{"formula": "Rb2Ba2Mn3TeO12", "sg": "P-3m1, trigonal", "xc": "ML-r2SCAN+U shifted to the HSE06 gap", "static refractive index n(0)": 1.95}
{"formula": "ordered Sr2Ge0.5Si0.5", "sg": "R-3m, rhombohedral", "xc": "ML-r2SCAN shifted to the HSE06 gap", "static refractive index n(0)": 3.17}
{"formula": "ScGaO3", "sg": "Pnma, orthorhombic", "xc": "ML-r2SCAN shifted to the HSE06 gap", "static refractive index n(0)": 2.02}
{"formula": "CsAlW2O8", "sg": "P-3m1", "xc": "ML-r2SCAN shifted to the HSE06 gap", "static refractive index n(0)": 1.75}
{"formula": "MoTeSe", "sg": "P-3m1, trigonal", "xc": "ML-r2SCAN+rVV10 shifted to the HSE06 gap", "static refractive index n(0)": 3.82}
{"formula": "Cs2Sc2Sb2O", "sg": "C2/m, monoclinic", "xc": "ML-r2SCAN+rVV10 shifted to the HSE06 gap", "static refractive index n(0)": 2.73}
{"formula": "NaV13O33", "sg": "C2/m, monoclinic", "xc": "ML-r2SCAN shifted to the HSE06 gap", "static refractive index n(0)": 2.37}
{"formula": "Co2OCl3", "sg": "C2/m, monoclinic", "xc": "ML-r2SCAN+rVV10 shifted to the HSE06 gap", "static refractive index n(0)": 2.16}
{"formula": "Ca5PdSe6", "sg": "P-1", "xc": "ML-r2SCAN shifted to the HSE06 gap", "static refractive index n(0)": 2.52}
{"formula": "Sn3(AsO4)F3", "sg": "R3, rhombohedral", "xc": "ML-r2SCAN shifted to the HSE06 gap", "static refractive index n(0)": 1.87}
{"formula": "HgGaAlS4", "sg": "I-4, tetragonal", "xc": "ML-r2SCAN+rVV10 shifted to the HSE06 gap", "static refractive index n(0)": 2.35}
{"formula": "Ba4RhNCl2", "sg": "P2/m", "xc": "ML-r2SCAN+rVV10 shifted to the HSE06 gap", "static refractive index n(0)": 2.77}
{"formula": "Cs2CoGeO4", "sg": "P2/m", "xc": "ML-r2SCAN+U shifted to the HSE06 gap", "static refractive index n(0)": 1.77}
{"formula": "Cs2Na2HfS4", "sg": "C222, orthorhombic", "xc": "ML-r2SCAN+rVV10 shifted to the HSE06 gap", "static refractive index n(0)": 1.94}
{"formula": "C7H13N3O5", "sg": "P2_1, monoclinic", "xc": "ML-r2SCAN+rVV10 shifted to the HSE06 gap", "static refractive index n(0)": 1.61}
{"formula": "C13H16N2O2S", "sg": "P-1, triclinic", "xc": "ML-r2SCAN+rVV10 shifted to the HSE06 gap", "static refractive index n(0)": 1.77}